Estimated by a model fitted to DFT

| formula | symmetry | system | theory | remark | result |
|---|---|---|---|---|---|
| quartz (silica) | #154 | Al_Si-Li_Si pair | ML-predicted HSE06 | - | binding energy Eb (energy cost of separating the pair) for neutral defects 2.19 eV |
| In2O3 | Ia-3 | P migration by the interstitial mechanism, bixbyite, charge -1 | surrogate r2SCAN | - | migration barrier 1.59 eV |
| sapphire (alumina) | - | Cd_Al-Vac_Al pair | surrogate HSE06 | shallow levels aren't counted | acceptor ionization energy (0/−) 1.46 eV |
| wurtzite AlN | P63mc | Fe on Al's site next to Nb on Al's site | surrogate HSE06 | - | binding energy Eb (energy cost of separating the pair) for (Fe_Al-Nb_Al)[+] formed from Fe_Al[0] + Nb_Al[+] 0.96 eV |
| AlAs (aluminum arsenide) | - | La interstitial migration, q=+3 | ML-predicted r2SCAN | - | migration barrier 1.49 eV |
| 3C-SiC | F-43m | Al on C's site next to N on C's site | surrogate HSE06 | shallow levels aren't counted | donor ionization energy (+/0) 1.3 eV |
| monoclinic ZrO2 | P21/c | Ca on Zr's site next to interstitial O | ML-HSE06 | shallow levels aren't counted | E(2−/4−) - E_VBM 2.89 eV |
| beta-silicon nitride | #176 | Sc_Si-Cr_i pair | ML-predicted HSE06 | - | binding energy Eb (energy cost of separating the pair) for Fermi energy at the valence band edge 1.65 eV |
| α-calcium fluoride | - | Be_Ca-Mg_Ca pair | surrogate HSE06 | shallow levels aren't counted | E_CBM - E(2+/+) 8.65 eV |
| hexagonal boron nitride | - | I_N-Si_B pair | ML-HSE06 | - | binding energy Eb (energy cost of separating the pair) for Fermi energy at the conduction band edge 1.43 eV |
| Si (silicon) | - | Fe_i-Ni_i pair | surrogate HSE06 | - | binding energy Eb (energy cost of separating the pair) for (Fe_i-Ni_i)[0] formed from Fe_i[0] + Ni_i[0] 0.18 eV |
| zinc blende Si0.5Ge0.5 | - | Be_i-N_i pair, long-range-ordered alloy | surrogate HSE06 | shallow levels aren't counted | E(+/−) - E_VBM 0.83 eV |
| HfO2 (hafnium oxide) | #14 | Si interstitial migration, monoclinic, q=0 | ML-HSE06 | - | migration barrier 2.43 eV |
| TiO2 (titanium dioxide) | #141 | Ni interstitial migration, anatase, q=0 | ML-predicted r2SCAN | - | migration barrier 0.65 eV |
| GaN (gallium nitride) | - | Ba_Ga-Be_i pair | ML-estimated HSE06 | - | binding energy Eb (energy cost of separating the pair) for (Ba_Ga-Be_i)[+] formed from Ba_Ga[−] + Be_i[2+] 1.61 eV |
| GaAs (gallium arsenide) | - | B_Ga-Be_Ga pair | surrogate HSE06 | - | binding energy Eb (energy cost of separating the pair) for neutral defects -0.07 eV |